crystal	symmetry	system	functional	remark	result
(100) K2 Pd3 S4 surface	Fmmm	-	ML-BEEF-vdW, on RPBE's structures	-	adsorption energy of CO by BEEF-vdW -0.33 eV
La4Ag3Ni	Pmm2	-	ML-r2SCAN meta-GGA	-	formation energy -0.25 eV per atom
Mg3BN3	P4/mmm	Sn on B's site	an ML model of the study of a defect (r2SCAN, against HSE06's band edges, with one trapped carrier's self-interaction removed)	further charges may be stable	defect's formation energy in mid-gap, under the growth that favours it 3.50 eV
Hg1 La1 O1 P1	P4/nmm	F replacing O	ML-r2SCAN with HSE06 band edges	further charges may be stable	transition level above valence band (+1/0) 1.20 eV
(0001) Ni2 Sb1 Te2 surface	P6_3/mmc	-	ML-RPBE	-	adsorption energy of H by RPBE 0.92 eV
Al2 Ba2 Bi1	Immm	-	ML-r2SCAN+rVV10	-	shear modulus 18.4 GPa
(001) Al1 Cl1 Li1 S5 Ti1 Y1 surface	P4/nmm	-	ML-r2SCAN+rVV10	-	surface energy 0.24 J/m²
melt-quenched amorphous Si-Mg-Al-O (cation ratio Si:Mg:Al = 39:32:29)	-	-	ML-r2SCAN+rVV10	a learned potential made the glass	density 2.77 g/cm³